Estimates, from a fitted model

For each compound: ML-estimated bandgap [eV]; ML-estimated formation enthalpy per atom [eV per atom]; ML-estimated hardness H [GPa]; ML-estimated characteristic Debye temperature [K]
Sr5In4Te4S7, 2.1 -1.46 2.44 195
Cs2ZnGe3Se7.96S0.04, 2.3 -0.74 1.76 161
CuBr1.92Cl0.08, 1.6 -0.49 0.82 141
Cu2.05Mn0.9604Mg0.0196Sn0.99Se4, 1.2 -0.46 2.04 222
BaSnHgTe4, 1.2 -0.72 1.23 136
Y3Sb5Se12 (I-43m), 0.8 -0.91 1.33 201
Sn3AsS4Cl (P63mc), 1.7 -0.53 1.23 209
Ca(YS2)2, 3.0 -2.40 3.19 322
Cd0.9Ga0.1O, 2.6 -1.40 4.44 325
SrIn0.25Lu1.75O4 (Pnma), 5.0 -3.51 8.1 387
RbNaP2O6, 7.1 -2.55 2.47 361
InP0.9Sb0.1, 1.1 -0.32 4.51 286
Tl3AsO3, 2.2 -1.00 1.04 139
InAs0.39P0.61, 1.0 -0.34 4.35 275
Tl2Zn3Se4, 2.0 -0.65 1.01 177
Ta2InNO5, 2.8 -2.43 10.9 444